According to ML-r2SCAN+rVV10 with HSE06 band edges, P4_12_12 MgAs4 (101) grown on Ima2 Sr2In2O5 (100) has a VBO (film relative to the substrate) of 0.72 eV.
At the ML-r2SCAN+rVV10 with HSE06 band edges level, F-43m BeTe(110) on I-42d CuGaSe2(101) shows a VBO (film relative to the substrate) of 0.05 eV.
At the ML-r2SCAN+rVV10 with HSE06 band edges level, R-3m Bi2Se3 (0001) grown on P-4m2 Ga2AsP (100) [zincblende (110)] shows a VBO (film relative to the substrate) of -0.67 eV.
According to ML-r2SCAN+rVV10 with HSE06 band edges, I4/mcm Ba3SiO5(112) on Pbca HfO2(011) has a VBO (film relative to the substrate) of 1.79 eV.
At the ML-r2SCAN+rVV10 with HSE06 band edges level, Pnma LaYO3 (110) grown on P4_2/mnm TiO2 (110) shows a VBO (film relative to the substrate) of -0.03 eV.
According to ML-r2SCAN+rVV10 with HSE06 band edges, Fm-3m RbI(100) on P63mc AlN(11-20) has a VBO (film relative to the substrate) of -0.10 eV.
At the ML-r2SCAN+rVV10 with HSE06 band edges level, P-4m2 HgCdTe2 (100) [zincblende (110)] grown on R-3m KPrO2 (0001) (remark: 4f levels left out) shows a VBO (film relative to the substrate) of -0.38 eV.
At the ML-r2SCAN+rVV10 with HSE06 band edges level, P2_1 Te2O5 (001) grown on Pnma SnSe (100) shows a VBO (film relative to the substrate) of -3.02 eV.
According to ML-r2SCAN+rVV10 with HSE06 band edges, Fd-3m Lu2Ti2O7 (110) grown on P-3m1 Pr2O3 (0001), lattice match 3 (remark: 4f levels left out) has a VBO (film relative to the substrate) of -0.61 eV.
At the ML-r2SCAN+rVV10 with HSE06 band edges level, I4_1/amd ScVO4 (101) grown on I4/mmm Ca4Sb2O (001) shows a VBO (film relative to the substrate) of -4.28 eV.
According to ML-r2SCAN+rVV10 with HSE06 band edges, I-4 BAsO4 (100) grown on R3m InSe (0001) has a VBO (film relative to the substrate) of -5.62 eV.
According to ML-r2SCAN+rVV10 with HSE06 band edges, I-42m Cu2ZnGeS4 (001) grown on I-42d ZnGeP2 (100) has a VBO (film relative to the substrate) of -0.02 eV.
According to ML-r2SCAN+rVV10 with HSE06 band edges, P6_3/mmc MoS2 (0001) grown on Pnma CaH2 (001), lattice match 2 has a VBO (film relative to the substrate) of -0.17 eV.
At the ML-r2SCAN+rVV10 with HSE06 band edges level, P2_1/c SrNb2O6 (010) grown on Pnma LaScO3 (001), lattice match 2 shows a VBO (film relative to the substrate) of -0.72 eV.
At the ML-r2SCAN+rVV10 with HSE06 band edges level, Pm-3m KMgF3 (110) grown on F-43m AlAs (110) shows a VBO (film relative to the substrate) of -6.49 eV.
According to ML-r2SCAN+rVV10 with HSE06 band edges, P41212 TeO2(101) on I-42d CaGeN2(110) has a VBO (film relative to the substrate) of -1.31 eV.